# Surrogate-model predictions for known or invented materials (not simulated directly)

Calculations on ML GeS supported on CoSi2(111) with ML-r²SCAN+rVV10 yield a W_ad (unrelaxed) of 1.18 J/m2.
With ML-r²SCAN+rVV10, we obtain for ML PbI2 supported on Ca2N a W_ad (unrelaxed) of 2.64 J/m2.
With ML-r²SCAN+rVV10, we obtain for ML SnS2 supported on 1T-TaS2 a W_ad (unrelaxed) of 0.23 J/m2.
With ML-r²SCAN+rVV10, we obtain for ML antimonene supported on Sn(101) a W_ad (unrelaxed) of 0.44 J/m2.
With ML-r²SCAN+rVV10, we obtain for ML ZrS3 supported on Ta2Se a W_ad (unrelaxed) of 0.35 J/m2.
Calculations on ML h-BN supported on Ga(010) with ML-r²SCAN+rVV10 yield a W_ad (unrelaxed) of 0.22 J/m2.
Calculations on ML GaSe supported on TiC(100) with ML-r²SCAN+rVV10 yield a W_ad (unrelaxed) of 0.40 J/m2.
With ML-r²SCAN+rVV10, we obtain for ML MoSSe (S side down) supported on AuAl2(111) a W_ad (unrelaxed) of 0.76 J/m2.
With ML-r²SCAN+rVV10, we obtain for ML MoSe2 supported on W(111) a W_ad (unrelaxed) of 1.73 J/m2.
With ML-r²SCAN+rVV10, we obtain for ML ZrS3 supported on NbC(100) a W_ad (unrelaxed) of 0.73 J/m2.
With ML-r²SCAN+rVV10, we obtain for monolayer WSi2N4 on Ni(111) a W_ad (unrelaxed) of 0.51 J/m2.
With ML-r²SCAN+rVV10, we obtain for ML PdS2 supported on CoSi2(111) a W_ad (unrelaxed) of 1.14 J/m2.
With ML-r²SCAN+rVV10, we obtain for ML MoS2 supported on Cu(110) a W_ad (unrelaxed) of 1.13 J/m2.
With ML-r²SCAN+rVV10, we obtain for ML WSSe (Se side down) supported on Nb2CS2 a W_ad (unrelaxed) of 0.36 J/m2.
With ML-r²SCAN+rVV10, we obtain for ML PtTe2 supported on In(101) a W_ad (unrelaxed) of 0.57 J/m2.
Calculations on ML SnS supported on Cd(10-10) with ML-r²SCAN+rVV10 yield a W_ad (unrelaxed) of 0.52 J/m2.